These calculated values have been blurred a little, so none is exact.

Here the shift of the electron barrier for As for Si in plane 4 (site 1, with 4 Si as neighbours) at a contact of amorphous Ti0.50Si0.50 on Si, wide sample 5 is given by approximate r²SCAN (VASP, relaxed) as about -0.44 eV.
Entry for a pair made of a Hf atom occupying an In lattice site and a Si atom occupying an In lattice site in cubic In2O3: approximate HSE06 hybrid DFT binding energy (positive if they attract) (Hf_In(+1) + Si_In(+1) → Hf_In–Si_In(+2)) = about 0.0 eV.
The value we adopt for the approximate r2SCAN meta-GGA segregation energy (from the interior of Ge) of B in place of Ge or Si at the interface of Ge on Si(001) (0.84×10¹⁴ per cm²) is 0.1 eV.
The binding energy (positive if they attract) (C_O(0) + v_O(+2) → C_O–v_O(+2)) that approximate PBE0 assigns to a pair made of a C atom occupying an O lattice site and a vacant O site in sapphire (Al2O3) is about 1.07 eV.
The short answer is that the approximate HSE06 hybrid DFT binding energy (positive if they attract) (between neutral defects) for N on C's site next to Sc on Si's site in 4H-SiC (P63mc) is 4.25 eV.
What does approximate r²SCAN+rVV10 with HSE06 band edges give for the conduction offset (film less substrate) of the tetragonal HfO2 (101)/hexagonal WS2 (0001) interface? 2.4 eV.
For the transition level below conduction band (0/-1) of a N atom occupying a Se lattice site in 2H-Se2W, approximate HSE06 hybrid DFT yields 1.50 eV.
Turning to Si_Ge at the GaAs/Ge(110) heterointerface (1.46×10¹⁴ per cm²), the approximate HSE06 hybrid DFT segregation energy (from the interior of Ge) amounts to about 0.00 eV.
For a system consisting of a pair made of a Ca atom occupying an Al lattice site and a Cl atom occupying an O lattice site in corundum (Al2O3), the approximate HSE06 hybrid DFT binding energy (positive if they attract) (Ca_Al(+1) + Cl_O(+1) → Ca_Al–Cl_O(+2)) is about 0.53 eV.
